Estimated by a model fitted to DFT

At the ML-predicted r2SCAN+rVV10 level, fluorite calcium fluoride (110)/palmierite-type strontium orthovanadate (01-12) shows a work of separation (WoS) of 1.05 J/m². According to ML-predicted r2SCAN+rVV10, tetragonal manganese dioxide (100)/cubic beryllium sulfide (110) has a work of separation (WoS) of 0.77 J/m². At the ML-predicted r2SCAN+rVV10 level, cubic Pd$_{3}$Sn(111)/cubic YZn(111) shows a work of separation (WoS) of 2.86 J/m². At the ML-predicted r2SCAN+rVV10 level, hexagonal Pt$_{2}$Si$_{3}$(0001)/orthorhombic hafnium pentatelluride (010) shows a work of separation (WoS) of 0.78 J/m². According to ML-predicted r2SCAN+rVV10, Pm-3m RuAl(111) on Pmn21 TaIrTe4(001) has a work of separation (WoS) of 1.83 J/m². According to ML-predicted r2SCAN+rVV10, hexagonal hafnium(0001)/hexagonal Pt$_{2}$Si$_{3}$(0001) has a work of separation (WoS) of 3.89 J/m². At the ML-predicted r2SCAN+rVV10 level, hexagonal rhenium(0001)/tetragonal molybdenum disilicide (101) shows a work of separation (WoS) of 4.59 J/m². According to ML-predicted r2SCAN+rVV10, R3m ZrCl2(0001) on P-3m1 Ba5Ta4O15(0001) has a work of separation (WoS) of 0.22 J/m². According to ML-predicted r2SCAN+rVV10, Pbam Ti9Se2(100) on R-3m Pt2Te3(0001) has a work of separation (WoS) of 2.15 J/m². According to ML-predicted r2SCAN+rVV10, fcc aluminum(100)/titanium dioxide (112) (I4$_{1}$/amd) (remark: this method failed a lab check: work of separation) has a work of separation (WoS) of 1.13 J/m². According to ML-predicted r2SCAN+rVV10, tetragonal iron platinum (101)/orthorhombic dinickel germanide (100) has a work of separation (WoS) of 2.96 J/m². According to ML-predicted r2SCAN+rVV10, orthorhombic dicalcium silicate (100)/rhombohedral sodium bifluoride (01-12) has a work of separation (WoS) of 0.9 J/m². At the ML-predicted r2SCAN+rVV10 level, hexagonal vanadium aluminum carbide (0001)/cubic ZrRh$_{3}$(100) shows a work of separation (WoS) of 5.67 J/m². At the ML-predicted r2SCAN+rVV10 level, cubic Nb$_{3}$Pt(111)/cubic cobalt disilicide (111) shows a work of separation (WoS) of 4.37 J/m². According to ML-predicted r2SCAN+rVV10, antifluorite dirhodium phosphide (111)/scheelite-type SrZnF$_{4}$(112) (remark: this method failed a lab check: work of separation) has a work of separation (WoS) of 0.73 J/m². At the ML-predicted r2SCAN+rVV10 level, P63/mmc LiO(10-12) on P-4m2 InGaSb2(100) [zincblende (110)] shows a work of separation (WoS) of 1.38 J/m². At the ML-predicted r2SCAN+rVV10 level, cubic Pd$_{16}$S$_{7}$(110)/cubic SiC$_{2}$N$_{4}$(110) (remark: this method failed a lab check: work of separation) shows a work of separation (WoS) of 0.54 J/m². At the ML-predicted r2SCAN+rVV10 level, monoclinic zirconium tritelluride (10-1)/cubic MgAu(111) shows a work of separation (WoS) of 1.22 J/m². At the ML-predicted r2SCAN+rVV10 level, rhombohedral calcium cyanamide (01-12)/tetragonal NiSi$_{3}$P$_{4}$(102) shows a work of separation (WoS) of 1 J/m². According to ML-predicted r2SCAN+rVV10, cubic MgAu(110)/rhombohedral alumina(01-12) (remark: this method failed a lab check: work of separation) has a work of separation (WoS) of 1.52 J/m². At the ML-predicted r2SCAN+rVV10 level, Pmmn Cu3Al(001) on Pnma SrCaSn(001) (remark: this method failed a lab check: work of separation) shows a work of separation (WoS) of 1.72 J/m². At the ML-predicted r2SCAN+rVV10 level, cubic V$_{3}$Sb(110)/orthorhombic platinum digermanide (110) shows a work of separation (WoS) of 4.49 J/m². At the ML-predicted r2SCAN+rVV10 level, monoclinic Nb$_{2}$Se(001)/bcc niobium(110) shows a work of separation (WoS) of 2.89 J/m². According to ML-predicted r2SCAN+rVV10, Pm-3m ScAl3(100) on Pa-3 PdAs2(110) has a work of separation (WoS) of 2.37 J/m². At the ML-predicted r2SCAN+rVV10 level, orthorhombic Y$_{3}$Ge$_{5}$(011)/cubic silver bromide (100) (remark: this method failed a lab check: work of separation) shows a work of separation (WoS) of 1.11 J/m². At the ML-predicted r2SCAN+rVV10 level, Imm2 Cu2GeTe3(010) on I-42d AgGaSe2(101) (remark: this method failed a lab check: work of separation) shows a work of separation (WoS) of 0.36 J/m². At the ML-predicted r2SCAN+rVV10 level, Fm-3m Pd(100) on I4/m Ba2CaWO6(110) (remark: this method failed a lab check: work of separation) shows a work of separation (WoS) of 1.33 J/m². According to ML-predicted r2SCAN+rVV10, Be(0001) on Zr-ended CaZrO3(010) (orthorhombic perovskite structure) (remark: this method failed a lab check: a work of adhesion's change between two substrates) has an interfacial cleavage energy of 1.46 J/m². According to ML-predicted r2SCAN+rVV10, I4/mcm CoSn2(110) on Fm-3m SrSe(100) (remark: this method failed a lab check: work of separation) has a work of separation (WoS) of 0.69 J/m². According to ML-predicted r2SCAN+rVV10, Fd-3m YRh2(111) on P63/mmc WSe2(0001) (remark: this method failed a lab check: work of separation) has a work of separation (WoS) of 1.43 J/m². According to ML-predicted r2SCAN+rVV10, cubic iridium(110)/orthorhombic Ag$_{3}$Sn(001) has a work of separation (WoS) of 3.36 J/m². At the ML-predicted r2SCAN+rVV10 level, orthorhombic Pd$_{3}$Te$_{2}$(010)/cubic lanthanum aluminate (110) (remark: this method failed a lab check: work of separation) shows a work of separation (WoS) of 0.82 J/m².